Machine-learning estimates (not simulated directly):

ML-r2SCAN+U predicts that WMnRa2O6 (P-1) (remark: without LO-TO splitting) has a highest optical phonon frequency at Γ of 796 cm-1. ML-HSE06 gives Hg2GeTe4 (P-42m) an estimated band-gap energy of 0.57 eV. ML-r²SCAN predicts that the (102) surface of Sr2SnSiN4 (I-42m) has an ionisation energy of 3.26 eV. ML-r2SCAN+rVV10 with HSE06 band edges gives triclinic HfZrO4 (001) [baddeleyite (001)] with a hexagonal BaAg5 (11-21) overlayer (remark: this method failed a lab check) a barrier height ΦBn of 1.02 eV. ML-r²SCAN predicts that BeCu2SiSe3S (Cm) has a static dielectric constant of 9.3. ML-r2SCAN with HSE06 band edges predicts that antisite B on the Ca sublattice in Ca3BP3 (Pnma) (remark: further charges may be stable) has a donor level (+/0) above Ev of 1.07 eV. ML-r2SCAN+rVV10 with HSE06 band edges gives Ag (111) bonded to zinc blende-structured BN (110) a barrier height ΦBn of 2.07 eV. ML-r²SCAN predicts that the (110) facet of AlSc3Te6 (Cmc21) has an ionisation energy of 5.34 eV. ML-r2SCANh gives MoY2O6 (Ccce) (remark: without LO-TO splitting) a highest optical phonon frequency at Γ of 914 cm-1. ML-RPBE gives the (010) facet of lutetium arsenate (P2/c) a RPBE ΔE_ads(*O) of 3.49 eV. ML-r²SCAN gives Ru3Ti on amorphous HfO2 with 4.5 O/nm² between them (remark: a learned potential made the glass; this method failed a lab check) an effective work function of 4.52 eV. ML-r2SCAN+rVV10 gives fcc Al (110) on top of fcc Pd (100) (remark: this method failed a lab check) an interface separation energy of 5.09 J m-2. ML-r²SCAN predicts that Ba7AlAg5GePt2 (P4/mmm) has a plasma frequency of 2.79 eV. ML-r2SCAN, from the Fermi surface predicts that AgCuHf (P4/nmm) has a ⟨ħω_p⟩ of 3.74 eV. ML-r2SCAN with HSE06 band edges gives Mn on Be's site in MgBeSn2P4 (I-4) (remark: further charges may be stable) an acceptor ionization energy (0/-) of 1.91 eV. ML-r²SCAN gives GeSi4Cl2 (P-3m1) a mh* of 0.50 m_e. ML-r²SCAN predicts that the (210) facet of ordered Na0.25Li2.75P (Pm-3m) has an ionisation energy of 3.14 eV. ML-r2SCAN+rVV10 with HSE06 band edges gives orthorhombic BiVO4 (010) with a tetragonal Zr3Te (110) overlayer (remark: this method failed a lab check) a barrier height ΦBn of 0.35 eV. ML-r²SCAN gives In3RhCuLa (Pmma) a plasma frequency of 3.74 eV. ML-r2SCAN with HSE06 band edges gives ZrCr2 on CdSe(10-10) (remark: this method failed a lab check) a barrier height ΦBn of -0.20 eV. ML-r²SCAN gives Ir2Si on InAlP2(001) a γ_int of 0.73 J m-2. ML-RPBE predicts that the (110) facet of Cu3Ru (Pm-3m) has a RPBE ΔE_ads(*H) of -0.38 eV. ML-HSE06 gives LaAc3Yb4O12 (P4/mmm) a formation enthalpy of -3.42 eV/atom. ML-HSE06+SOC predicts that AlAs0.0625P0.9375/Al0.1875Ga0.8125P on GaP(001) (remark: this method failed a lab check) has a valence-band offset (AlAs0.0625P0.9375 minus Al0.1875Ga0.8125P) of -0.42 eV.